Estimated by a model fitted to DFT

[estimated r2SCAN+rVV10] technetium (10-10) on an YRh2 (100) substrate: W_sep = 3.76 J/m^2
[estimated r2SCAN+rVV10] HgCdTe2 (100) [zincblende (110)] on a Te3SeO8 (001) substrate: W_sep = 0.28 J/m^2